Formula & Space group & Theory & Result \\
\hline
C5LaO2Si4 & No. 164 & ML-hybrid DFT (HSE06) & ion-clamped dielectric constant 5.79 \\
ClO15Rb4V5Zn & No. 75 & ML-hybrid DFT (HSE06) & ion-clamped dielectric constant 3.09 \\
CaO5Si2 & No. 59 & ML-hybrid DFT (HSE06) & ion-clamped dielectric constant 2.75 \\
GaH5Sr & No. 4 & ML-DFT (r2SCAN) & ion-clamped dielectric constant 3.66 \\
Ag16AlB8Ga7S32 & No. 82 & ML-DFT (r2SCAN) & ε∞ (r2SCAN) 6.54 \\
Cl5Na2ORh & No. 63 & ML-hybrid DFT (HSE06) & ion-clamped dielectric constant 3.37 \\
F5GaTl2 & No. 15 & ML-hybrid DFT (HSE06) & ion-clamped dielectric constant 2.93 \\
SrPdF4 & I4/mcm & ML-DFT (r2SCAN) & ion-clamped dielectric constant 2.64 \\
MgZnScAlS5 & P21/m & ML-DFT (r2SCAN) & ε∞ (r2SCAN) 5.31 \\
AgPt2Se3 & No. 164 & ML-DFT (r2SCAN) & ε∞ (r2SCAN) 23.8 \\
Mo3O12Tl2 & No. 148 & ML-hybrid DFT (HSE06) & ion-clamped dielectric constant 3.51 \\
CaS2 (calcium disulphide) & No. 119 & ML-r²SCANh & ion-clamped dielectric constant 5.09 \\
CuCd2GaS4 & I-42m & ML-hybrid DFT (HSE06) & ion-clamped dielectric constant 5.70 \\
InS3Sc & No. 36 & ML-DFT (r2SCAN) & ε∞ (r2SCAN) 6.23 \\
Sr2CaCrAsO3 & P4/nmm & ML-hybrid DFT (HSE06) & ion-clamped dielectric constant 5.51 \\
C4F2KMg2NaO10 & No. 12 & ML-hybrid DFT (HSE06) & ion-clamped dielectric constant 2.17 \\